Estimates, from a fitted model

Table. ML-estimated bandgap [electron volts].
MgAgAs0.3P0.7 = 0.71
Ag5AsAu3S4Cl11 = 2.1
K2Dy2Ir3O10 = 0.33
ScCdPO5 = 5.1
La2HgS4 = 2.3
Ba4Ge3Se9I2 = 2.0
BaMg(SiO3)2 = 6.9
Zn0.97Al1.92B0.06O4 = 6.4
Na3Hg2In3O8 = 2.9
Si1.9Ge0.1N2O = 6.1
LuIn2ClO4 = 3.6
Hg0.7In0.3SnI = 1.4
Sr0.05Pb0.95Se = 0.30
Rb0.9Li2.1SrMnN3 = 1.0
Sn0.9688V0.0312O2 = 3.8
rhombohedral Al0.9In0.1CuO2 (R-3m) = 3.3